These calculated values have been blurred a little, so none is exact

1. 4H-SiC, B-for-C substitution complexed with a Sc-for-Si substitution (B_{C}–Sc_{Si}): approximate HSE06 (remark: B_C–Sc_Si can rearrange into a lower defect) binding energy Eb ((B_{C}–Sc_{Si})[0] formed from B_{C}[0] + Sc_{Si}[0], > 0 is attractive) 1.29 eV
2. molybdenite (MoS₂) (P6₃/mmc, hexagonal), S-site vacancy complexed with the H interstitial (V_{S}–Hᵢ): approximate HSE06 binding energy Eb (Fermi level at the valence band maximum, > 0 is attractive) 1.51 eV